Estimates for ideal, clean interfaces

HfGe$_{2}$(001) on ZnSnSb$_{2}$(110) was studied in surrogate r2SCAN+rVV10 (remark: this method failed a lab check: work of separation), where its work per unit area to separate the interface into two free surfaces equals 1.08 J/m2.
Within surrogate r2SCAN+rVV10, Au(100) on ThNi$_{2}$(0001) is found to have a work per unit area to separate the interface into two free surfaces of 3.24 J/m2.
Within surrogate r2SCAN+rVV10, Sc$_{3}$InN(110) on SiGe(110) (remark: this method failed a lab check: work of separation) is found to have a work per unit area to separate the interface into two free surfaces of 2.38 J/m2.
Within surrogate r2SCAN+rVV10, Fm-3m SrCl2(111) on Fm-3m PbS(111) is found to have a work per unit area to separate the interface into two free surfaces of 0.17 J/m2.
Within surrogate r2SCAN+rVV10, Nb$_{6}$C$_{5}$(11-1) on cubic ZrO$_{2}$(111) (remark: this method failed a lab check: work of separation) is found to have a work per unit area to separate the interface into two free surfaces of 1.92 J/m2.
PtS(001) on SrO(100) was studied in surrogate r2SCAN+rVV10, where its work per unit area to separate the interface into two free surfaces equals 0.52 J/m2.
Within surrogate r2SCAN+rVV10, Pt$_{2}$Te$_{3}$(0001) on AuSn(0001) is found to have a work per unit area to separate the interface into two free surfaces of 0.92 J/m2.
Within surrogate r2SCAN+rVV10, I4/mcm Pt3Ge(112) on Pnnm Pd2B(101) is found to have a work per unit area to separate the interface into two free surfaces of 3.11 J/m2.
Within surrogate r2SCAN+rVV10, ZrH$_{2}$(101) on AgAuF$_{4}$(100) (remark: this method failed a lab check: work of separation) is found to have a work per unit area to separate the interface into two free surfaces of 4.31 J/m2.
Within surrogate r2SCAN+rVV10, WC(10-11) on NaInSe$_{2}$(11-20) (remark: this method failed a lab check: work of separation) is found to have a work per unit area to separate the interface into two free surfaces of 1.89 J/m2.
Cu$_{15}$Si$_{4}$(110) on LaCd(110) was studied in surrogate r2SCAN+rVV10, where its work per unit area to separate the interface into two free surfaces equals 2.53 J/m2.
Within surrogate r2SCAN+rVV10, Rb$_{2}$SnCl$_{6}$(111) on tetragonal HfO$_{2}$(101) is found to have a work per unit area to separate the interface into two free surfaces of 0.45 J/m2.
Pm-3m YPd3(100) on Fm-3m HfC(100) was studied in surrogate r2SCAN+rVV10, where its work per unit area to separate the interface into two free surfaces equals 2.79 J/m2.
NaCl(100) on CaCN$_{2}$(01-12) was studied in surrogate r2SCAN+rVV10, where its work per unit area to separate the interface into two free surfaces equals 0.32 J/m2.
Within surrogate r2SCAN+rVV10, P63/mmc V2AlC(0001) on I41/amd Sn(100) is found to have a work per unit area to separate the interface into two free surfaces of 3.28 J/m2.
Within surrogate r2SCAN+rVV10, Cr$_{3}$Si(110) on KLaS$_{2}$(10-14) (remark: this method failed a lab check: work of separation) is found to have a work per unit area to separate the interface into two free surfaces of 1.68 J/m2.